Learned estimates of DFT results for known or invented materials.

ML-r2SCAN with HSE06 band edges run on RhF3 (space group R-3c), interstitial H, in the growth that favours it most (remark: further charges may be stable) finished: formation energy with Fermi level in mid gap = 1.17 eV
ML-r²SCAN run on HfSc3TiN5 (space group I4/mmm, tetragonal) finished: predicted band gap = 0.00 eV
ML-r²SCAN run on Al10V7Cu2Mo5 (space group P1, triclinic) finished: energy of formation = -0.25 eV per atom
ML-r2SCAN+rVV10 run on GdScPt2Br8 (space group Pn-3m, cubic) finished: energy of formation = -1.23 eV per atom
ML-r2SCAN+rVV10 run on Be2PoTe(110) surface (space group I-42d, tetragonal), from the bulk band edges finished: ionization potential = 5.07 eV
ML-r²SCAN run on Y3Pu2Ni5Te10 (space group P-62m) finished: bulk modulus = 64 GPa
ML-r²SCAN run on Y2Ti4O11 (space group R-3c, rhombohedral) finished: electronic permittivity = 5.81
ML-r²SCAN run on Ba4Ru3O10 (space group Cmce, orthorhombic), neutral vacancy on the Ba sublattice, Ba-rich finished: defect formation energy = 5.84 eV
ML-r2SCAN with hybrid band edges run on amorphous Sm0.6Sc0.4O1.5 on GaN (remark: a learned potential made the glass; this method failed a lab check; 4f levels left out) finished: electron barrier = 1.44 eV
ML-r2SCAN+rVV10 with HSE06 band edges run on SnF4 (space group I4/mmm, tetragonal), Mn-for-Sn substitution (remark: further charges may be stable) finished: transition level above valence band (0/-1) = 3.83 eV
ML-r²SCAN run on Zr4Ti2Sn3C3 (space group C2/c, monoclinic) finished: plasma frequency = 3.80 eV
ML-HSE run on Ba3Ca4Mg2As6(10-1) surface (space group P1, triclinic), from the bulk band edges finished: ionization potential = 3.23 eV
ML-r2SCAN+rVV10 run on Ba2TeS2 (space group Cc, monoclinic) finished: mean lattice thermal conductivity with one isotope of each element at 300 K by the Boltzmann equation in r2SCAN = 0.94 W/(m K)
ML-RPBE run on Hf6Rh16Fe7(110) surface (space group Fm-3m, cubic) finished: adsorption energy of O by RPBE = -1.83 eV
ML-r²SCAN run on MgNi3Ge2 (space group P63/mmc) finished: bulk modulus = 131 GPa
ML-r²SCAN run on Ca25Mg7O32 (space group Fmmm, orthorhombic) finished: mean electron mass = 0.60 electron masses
ML-RPBE run on Sr4PoTi2O10(010) surface (space group Cmcm, orthorhombic) finished: adsorption energy of CO by RPBE = -0.54 eV
ML-r²SCAN run on BaRhPdAs2 (space group I-4m2) finished: plasma frequency = 4.16 eV
ML-r²SCAN run on Sc2S3(011) surface (space group Fddd, orthorhombic) finished: ionization potential = 6.07 eV
ML-r2SCAN+rVV10 run on amorphous Zn0.51Sr0.27Al0.22O0.44N0.44 (remark: a learned potential made the glass) finished: formation energy = -1.59 eV/atom
ML-r²SCAN run on Rb2KRhF6(112) surface (space group I4/m, tetragonal), from the bulk band edges finished: ionization potential = 5.76 eV
ML-r2SCAN+rVV10 run on Cs2PSb3 (space group P21/c, monoclinic) finished: hole mass = 1.56 m_e
ML-r²SCAN run on CaMg7Sc15Ni7Au3 (space group P4/nmm, tetragonal) finished: energy of formation = -0.40 eV per atom
ML-r2SCAN with hybrid band edges run on amorphous Y0.7Mg0.3O1.35 on Si (remark: a learned potential made the glass; this method failed a lab check) finished: electron barrier = 1.68 eV
ML-r²SCAN run on SiRhP (space group Pnma, orthorhombic) finished: energy of formation = -0.56 eV per atom
ML-r2SCAN, quasi-harmonic to first order run on Ti4Ru3Cu (space group Pmmm, orthorhombic) finished: mean linear thermal expansion at 300 K by r2SCAN = 7.6 10⁻⁶/K
ML-r²SCAN run on Ta10Nb2OsRu7 (space group P1) finished: predicted band gap = 0.00 eV
ML-DD-r2SCANH with spin-orbit coupling run on K2YIO6 (space group P21/c, monoclinic) finished: predicted band gap = 6.09 eV
ML-r2SCAN+rVV10 with HSE06 band edges run on K3Al2As3 (space group P21/m), As vacancy (remark: further charges may be stable) finished: transition level above valence band (0/-1) = 1.66 eV
ML-r²SCAN run on Ba2P(101) surface (space group I4/mmm, tetragonal) finished: work function = 2.05 eV
ML-HSE run on Y5Te4 (space group I4/m, tetragonal) finished: predicted band gap = 0.00 eV
ML-r²SCAN run on HfZr2C3(103) surface (space group Immm, orthorhombic) finished: work function = 4.08 eV